Estimates for ideal, clean interfaces

{"formula": "orthorhombic Sc2Te3(001) on cubic Cu3TaTe4(110)", "xc": "ML-predicted r2SCAN+rVV10", "interface separation energy [J m-2]": 0.69}
{"formula": "tetragonal TaNi2(001) on hexagonal Pt2Ge(10-11)", "xc": "ML-predicted r2SCAN+rVV10", "interface separation energy [J m-2]": 4.06}
{"formula": "Fm-3m AcH2(110) on Pm-3m TiRu(100)", "xc": "ML-predicted r2SCAN+rVV10", "interface separation energy [J m-2]": 2.55}
{"formula": "cubic TiRu(100) on cubic Rb2PtCl6(100)", "xc": "ML-predicted r2SCAN+rVV10", "remark": "this method failed a lab check: work of separation", "interface separation energy [J m-2]": 0.97}
{"formula": "Im-3m Mo(110) on Pnma YF3(010)", "xc": "ML-predicted r2SCAN+rVV10", "remark": "this method failed a lab check: work of separation", "interface separation energy [J m-2]": 0.73}
{"formula": "cubic Ir(111) on rhombohedral IrF3(0001)", "xc": "ML-predicted r2SCAN+rVV10", "remark": "this method failed a lab check: work of separation", "interface separation energy [J m-2]": 2.06}
{"formula": "hexagonal Nb2AlC(0001) on hexagonal TaB2(10-11)", "xc": "ML-predicted r2SCAN+rVV10", "interface separation energy [J m-2]": 4.97}
{"formula": "P-3m1 Sc2C(0001) on Fm-3m LaS(100)", "xc": "ML-predicted r2SCAN+rVV10", "interface separation energy [J m-2]": 1.32}